Surrogate-model predictions

{"formula": "hafnon (HfSiO4)", "case": "Al at a Si site paired with a Sc atom occupying a Si site", "xc": "ML-estimated HSE06", "binding energy for Al_Si(+1) + Sc_Si(+1) → Al_Si–Sc_Si(+2) [eV]": 0.48}
{"formula": "4H-SiC", "sg": "P63mc", "case": "substitutional aluminum on the silicon sublattice next to a chromium atom at an interstitial site", "xc": "surrogate HSE06", "equilibrium binding energy at the valence band's top [eV]": 1.26}
{"formula": "cubic GaAs", "case": "Ti on the Ga sublattice immediately neighbouring substitutional O on the As site", "xc": "estimated HSE06", "pair binding energy at total charge +2 [eV]": 0.04}
{"formula": "Al2O3", "sg": "C2/m", "case": "vacancy-mediated tantalum diffusion, θ-phase, on Al's site, paired with a vacancy of Al, charge -1", "xc": "estimated r2SCAN", "energy barrier for diffusion (excluding formation) [eV]": 2.78}
{"formula": "rock-salt MgO", "case": "substitutional Ge on the Mg site and the K_Mg substitutional defect on neighbouring sites", "xc": "estimated HSE06", "remark": "shallow levels aren't counted", "energy of the +2/+1 transition above the valence band top [eV]": 0.19}
{"formula": "fluorite CeO2", "case": "complex of O at a site normally held by Ce and substitutional Ag on the Ce site at nearest-neighbour separation", "xc": "surrogate HSE06", "binding energy for all-neutral constituents [eV]": 1.89}
{"formula": "wurtzite ZnO", "case": "cadmium in place of one zinc atom paired with chlorine substituting for oxygen", "xc": "ML-predicted HSE06", "binding energy evaluated at the valence band's top [eV]": -0.29}
{"formula": "wurtzite GaN", "case": "substitutional Mg on the Ga site paired with the Na-on-Ga substitution at nearest-neighbour distance", "xc": "estimated HSE06", "remark": "shallow levels aren't counted", "+1/0 level below the conduction band minimum [eV]": 3.08}
{"formula": "β-Si3N4", "case": "Sn_Si-Si_i complex", "xc": "surrogate HSE06", "energy lowering upon pairing, Sn_Si(0) + Si_i(0) → Sn_Si–Si_i(0) [eV]": 2.06}
{"formula": "In0.5Ga0.5As, with In and Ga in alternate (001) planes (the real alloy is mostly random)", "case": "complex of B substituting for In and W at a site normally held by Ga at nearest-neighbour separation", "xc": "ML-estimated HSE06", "remark": "shallow levels aren't counted", "position of the +2/+1 level above the VBM [eV]": 0.22}
{"formula": "hexagonal La2O3", "case": "Fe at a site normally held by La paired with one N atom in an interstitial position at nearest-neighbour distance", "xc": "estimated HSE06", "binding energy (positive if they attract) (Fe_La(-2) + N_i(-1) → Fe_La–N_i(-3)) [eV]": 0.4}
{"formula": "monoclinic ZrO2", "sg": "P21/c", "case": "Fe on Zr's site next to Zn on Zr's site", "xc": "surrogate HSE06", "remark": "shallow levels aren't counted", "(0/-1) level measured from the valence band maximum [eV]": 1.21}
{"formula": "wurtzite AlN", "case": "Ga on N's site next to interstitial Fe", "xc": "surrogate HSE06", "binding energy (positive if they attract) (between neutral defects) [eV]": 1.54}
{"formula": "anatase TiO2", "case": "Sn on the Ti site paired with a Cu interstitial", "xc": "ML-estimated HSE06", "Fermi-level-dependent binding energy at the host's own trapped hole's level [eV]": 0.01}
{"formula": "cubic In2O3", "case": "rhenium replacing an indium atom beside an arsenic atom occupying an indium site", "xc": "ML-HSE06", "remark": "shallow levels aren't counted", "+4/+3 level relative to the VBM [eV]": 1.51}
{"formula": "zinc-blende InP", "case": "nearest-neighbor pair of interstitial Cr and Al replacing an In atom", "xc": "ML-predicted HSE06", "remark": "shallow levels aren't counted", "transition level above valence band (+2/+1) [eV]": 0.42}